Provenance: each value below was estimated by a machine-learned model emulating the named method, and none was calculated or measured. Some random noise has been added.

With exchange and correlation described by ML-estimated HSE06, the complex binding energy for neutral pair from neutral constituents (isolated defects minus complex) for the (Se(N) + Cr(i)) complex in hexagonal boron nitride is about 0.3 eV.
[ML-estimated HSE06] The incremental binding energy (separate cluster and interstitial minus the combined complex, all neutral) for Zr at an interstitial site added to a vacancy decorated with three Bi on adjacent substitutional sites in diamond cubic Si is about 1.09 eV.
With exchange and correlation described by ML-estimated r2SCAN, the dopant segregation energy (best interface site relative to the semiconductor interior, negative if the interface is preferred) for interstitial B sitting between the Pt$_2$Ge film and the Si(100) surface (remark: an idealized interface) is -2.9 eV.
Result for the calcium–palladium complex (Ca(Ge)–Pd(Si)) in zincblende Si0.5Ge0.5 (ordered alloy), ML-estimated HSE06 level, pair binding energy (energy cost of separating the pair) for neutral defects: about 2.20 eV.
The table lists the ML-estimated r2SCAN+rVV10 interfacial work of separation for a layer of Sr(001) on a substrate of Ti-ended TiB$_2$(0001) with 4.5e14 S atoms per square centimetre sandwiched between them (remark: this method has passed no lab check, and failed one on pairs that react) as 1.7 J m⁻².
For one In atom in place of a host Si atom at the interface that SiGe(100) forms with Si$_{0.6}$Ca$_{0.4}$O$_{1.16}$N$_{0.29}$ (remark: an idealized interface; a learned potential made the glass), the segregation energy (final minus initial energy as the dopant leaves the semiconductor interior for the best interface site) at the ML-estimated r2SCAN level of theory is -0.1 eV.
The entry for an overlayer of Os(0001) on Ta$_2$C(01$\bar{1}$2) with 6.6e14 atoms/cm² of N at the buried interface (remark: this method has passed no lab check, and failed one on pairs that react) records the ML-estimated r2SCAN+rVV10 work of adhesion (energy per area to part the interface into relaxed surfaces, leaving the impurity where the energy is lower) as about 3.12 J m⁻².
In the case of a vacancy of Si next to interstitial Hf in zinc-blende SiGe (F-43m, an ordered alloy), the binding energy of the complex for neutral pair from neutral constituents (isolated defects minus complex) from ML-estimated HSE06 is 3.03 eV.
Within the ML-estimated r2SCAN approximation, the interfacial work of separation (both surfaces relaxed, impurity retained by the one that binds it more strongly) for the Na(110)/baddeleyite-type ZrO$_2$(111) junction incorporating 4.0e14 N atoms per square centimetre (remark: not checked against measurements) takes the value about 0.18 J m⁻².
In the ML-estimated r2SCAN+rVV10 description of the Sn(100)-on-LiNbO$_3$(11$\bar{2}$0) interface carrying 5.7 atoms/nm² of C (remark: this method failed a lab check: a work of adhesion's change between two substrates), the relaxed film-substrate work of separation is 0.4 J m⁻².
